Machine-learning estimates, not calculations

* crystalline InGaZnO4, with Ga and Zn ordered in rows, 1NN complex of an interstitial Be atom with S at a site normally held by O: ML-HSE06 (remark: shallow levels aren't counted) +6/+4 transition level relative to the CBM (downward) 2.89 eV